# Properties predicted by machine learning for known or invented materials (not first-principles results)

Compound & Space group & Case & Method & Remark & Result \\
\hline
stage-2 LiC12 & - & - & ML-r²SCAN+rVV10 & - & shear modulus 122 GPa \\
TaNbWMo & P4mm, #99 & - & ML-r2SCAN & - & estimated band gap 0.00 eV \\
Cd2AgCl6 & P21/c & - & ML-r²SCAN+rVV10 & - & hole mass 5.4 m_e \\
body-centered cubic Mo(100)/cubic BaSnO3(100) interface & - & - & ML-r²SCAN+rVV10 & this method failed a lab check & work of separation 3.20 J/m² \\
SrHfV2O8 & C2/m, #12 & - & ML-HSE06 & - & estimated band gap 4.64 eV \\
silver niobate (AgNbO3) & Pmc21, #26 & (112) facet, from the bulk band edges & ML-r²SCAN+U & - & ionization energy 6.71 eV \\
Zr5Cd3 & P4/mmm, #123 & - & ML-r2SCAN & - & formation energy -0.12 eV per atom \\
rosiaite-type PbSb2O6(10-11)/rhombohedral NaInSe2(01-12) stack & - & - & ML-r²SCAN+rVV10 with HSE06 band edges & - & valence offset (film less substrate) -0.76 eV \\
non-crystalline Ga–Ge–Se (35 at.% Ga, 31 at.% Ge and 34 at.% Se) & - & - & ML-r²SCAN with HSE06's shift & a learned potential made the glass; this method failed a lab check & estimated Tauc gap 0.91 eV \\
YV2As & Cmcm, #63 & - & ML-r2SCAN & - & shear modulus 63 GPa \\
cubic CaO(100)/triclinic HfZrO4(001) [baddeleyite (001)] stack & - & - & ML-r²SCAN+rVV10 with HSE06 band edges & - & valence offset (film less substrate) 0.53 eV \\
PtAl2/CdS(10-10) metal-semiconductor junction & - & - & ML-r²SCAN with HSE06 band edges & this method failed a lab check & electron barrier 0.14 eV \\
non-crystalline Sn–Ta–Se (54 at.% Sn, 18 at.% Ta and 28 at.% Se) & - & - & ML-r²SCAN+rVV10 & a learned potential made the glass & density 7.19 g/cm³ \\
non-crystalline BiLuTaLaOx (Bi:Lu:Ta:La = 70:16:9:5) & - & - & ML-r²SCAN+rVV10 & a learned potential made the glass & formation energy -2.00 eV/atom \\
Zn3Y on amorphous ZrO2 & - & - & ML-r2SCAN & a learned potential made the glass; this method failed a lab check & effective work function 3.63 eV \\
amorphous SiO2/HfO2 stack with a layer of niobium oxide at a cation areal density of 10.9×10¹⁴ cm⁻² & - & - & ML-r2SCAN & a learned potential made the glass; this method failed a lab check; the HfO2 is largely crystalline & threshold shift -0.238 V \\
amorphous SiO2/HfO2 stack with an oxide layer whose cations are 50% phosphorus and 50% lanthanum & - & - & ML-r2SCAN & a learned potential made the glass; this method failed a lab check; the HfO2 is largely crystalline & threshold shift -0.494 V \\
Cs2Ni3S4 & P63/mmc & P on S's site, in the growth that favours it most & ML-r²SCAN+rVV10 with HSE06 band edges & further charges may be stable & formation energy with Fermi level in mid gap 1.33 eV \\
Ba4Mg5InAu3 & P21/m, #11 & - & ML-r2SCAN & - & shear modulus 12.6 GPa \\
Sr2Gd4Zn3Ir & P-4m2, #115 & - & ML-r2SCAN & - & bulk modulus 43.2 GPa \\
Rb2NaAcSiSb2S10 & P4/nmm, #129 & - & ML-r²SCAN+rVV10 & - & electron effective mass 0.86 electron masses \\
amorphous SiO2/HfO2 stack with an oxide layer whose cations are 75% indium and 25% strontium & - & - & ML-r2SCAN & a learned potential made the glass; this method failed a lab check; the HfO2 is largely crystalline & threshold shift -0.513 V \\
Cs6PuO6 & R-3 & - & ML-HSE06 & - & estimated band gap 2.52 eV \\
GaSbO4 & I41md & - & ML-r²SCAN, quasi-harmonic to first order & - & mean linear thermal expansion at 300 K by r2SCAN 4.9 10⁻⁶/K \\